| Compound | Theory | Remark | per-atom formation energy [eV atom⁻¹] |
|---|---|---|---|
| amorphous Si78Ti9Al8Mg5 oxynitride with 27% N | ML-r²SCAN | a learned potential made the glass | -2.36 |
| glassy TiO$_{2}$–SiO$_{2}$–MgO (62 mol% TiO$_{2}$, 27 mol% SiO$_{2}$, 11 mol% MgO) | ML-r²SCAN | a learned potential made the glass | -2.92 |
| glassy SiO$_{2}$–Al$_{2}$O$_{3}$–Ta$_{2}$O$_{5}$ (85.1 mol% SiO$_{2}$, 9.2 mol% Al$_{2}$O$_{3}$, 5.7 mol% Ta$_{2}$O$_{5}$) | ML-r²SCAN | a learned potential made the glass | -2.93 |
| glassy MgO–SiO$_{2}$–Sc$_{2}$O$_{3}$ (66.7 mol% MgO, 29.2 mol% SiO$_{2}$, 4.2 mol% Sc$_{2}$O$_{3}$) | ML-r²SCAN | a learned potential made the glass | -2.98 |
| glassy Ga$_{14}$Sb$_{23}$S$_{63}$ (at.%) | ML-r2SCAN+D3 | a learned potential made the glass | -0.35 |
| amorphous Ge19As22Te50Se9 | ML-r2SCAN+D3 | a learned potential made the glass | 0.06 |
| glassy Ge$_{15}$As$_{5}$Te$_{71}$Se$_{9}$ (at.%) | ML-r2SCAN+D3 | a learned potential made the glass | 0.07 |
| amorphous Sb65Al35 oxide | ML-r²SCAN | a learned potential made the glass | -2.20 |
| glassy Al$_{2}$O$_{3}$–SiO$_{2}$–Ta$_{2}$O$_{5}$ (31.6 mol% Al$_{2}$O$_{3}$, 52.9 mol% SiO$_{2}$, 15.4 mol% Ta$_{2}$O$_{5}$) | ML-r²SCAN | a learned potential made the glass | -2.99 |
| glassy Ga$_{5}$Ge$_{3}$Se$_{92}$ (at.%) | ML-r2SCAN+D3 | a learned potential made the glass | 0.00 |
| glassy SiO$_{2}$–Y$_{2}$O$_{3}$ (85.7 mol% SiO$_{2}$, 14.3 mol% Y$_{2}$O$_{3}$) | ML-r²SCAN | a learned potential made the glass | -3.12 |
| glassy Si$_{13}$Te$_{31}$Se$_{56}$ (at.%) | ML-r2SCAN+D3 | a learned potential made the glass | -0.12 |
| glassy Ge$_{37}$Si$_{20}$As$_{21}$Te$_{22}$ (at.%) | ML-r2SCAN+D3 | a learned potential made the glass | 0.04 |
| glassy Ge$_{28}$Sb$_{29}$Te$_{17}$Se$_{26}$ (at.%) | ML-r2SCAN+D3 | a learned potential made the glass | -0.03 |
| amorphous Ge41Ga6Se53 | ML-r2SCAN+D3 | a learned potential made the glass | -0.20 |
| amorphous Y71Sr24Si5 oxide | ML-r²SCAN | a learned potential made the glass | -3.40 |
| glassy SiO$_{2}$–MgO–TiO$_{2}$ (63 mol% SiO$_{2}$, 29 mol% MgO, 8 mol% TiO$_{2}$) | ML-r²SCAN | a learned potential made the glass | -2.93 |
| glassy Si$_{0.93}$Sr$_{0.07}$O$_{1.48}$N$_{0.3}$ | ML-r²SCAN | a learned potential made the glass | -2.56 |
| glassy Si$_{19}$As$_{17}$Se$_{64}$ (at.%) | ML-r2SCAN+D3 | a learned potential made the glass | -0.24 |
| glassy Si$_{0.43}$Ta$_{0.32}$Y$_{0.25}$O$_{1.24}$N$_{0.53}$ | ML-r²SCAN | a learned potential made the glass | -2.52 |
| glassy Y$_{2}$O$_{3}$–La$_{2}$O$_{3}$–SiO$_{2}$–Ta$_{2}$O$_{5}$ (38.6 mol% Y$_{2}$O$_{3}$, 29.8 mol% La$_{2}$O$_{3}$, 24.6 mol% SiO$_{2}$, 7 mol% Ta$_{2}$O$_{5}$) | ML-r²SCAN | a learned potential made the glass | -3.47 |
| glassy Al$_{2}$O$_{3}$–Ga$_{2}$O$_{3}$ (64 mol% Al$_{2}$O$_{3}$, 36 mol% Ga$_{2}$O$_{3}$) | ML-r²SCAN | a learned potential made the glass | -2.80 |
| amorphous Y53Sb25Al22 oxide | ML-r²SCAN | a learned potential made the glass | -3.07 |
| glassy Si$_{0.85}$Sc$_{0.09}$Ta$_{0.06}$O$_{1.84}$N$_{0.1}$ | ML-r²SCAN | a learned potential made the glass | -2.85 |
| glassy Ga$_{10}$Si$_{11}$Te$_{70}$Se$_{9}$ (at.%) | ML-r2SCAN+D3 | a learned potential made the glass | -0.07 |
| glassy Ga$_{14}$Te$_{19}$Se$_{67}$ (at.%) | ML-r2SCAN+D3 | a learned potential made the glass | -0.12 |
| glassy Si$_{0.48}$La$_{0.38}$Y$_{0.14}$O$_{0.87}$N$_{0.58}$ | ML-r²SCAN | a learned potential made the glass | -2.59 |
| amorphous La55Si25Al20 oxide | ML-r²SCAN | a learned potential made the glass | -3.44 |
| glassy SiO$_{2}$–Al$_{2}$O$_{3}$–SrO (46.2 mol% SiO$_{2}$, 18.3 mol% Al$_{2}$O$_{3}$, 35.5 mol% SrO) | ML-r²SCAN | a learned potential made the glass | -3.15 |
| glassy SiO$_{2}$–La$_{2}$O$_{3}$–TiO$_{2}$ (64.1 mol% SiO$_{2}$, 30.7 mol% La$_{2}$O$_{3}$, 5.2 mol% TiO$_{2}$) | ML-r²SCAN | a learned potential made the glass | -3.36 |
| glassy As$_{3}$Sb$_{29}$Se$_{68}$ (at.%) | ML-r2SCAN+D3 | a learned potential made the glass | -0.10 |
| glassy TiO$_{2}$–SiO$_{2}$ (66 mol% TiO$_{2}$, 34 mol% SiO$_{2}$) | ML-r²SCAN | a learned potential made the glass | -2.91 |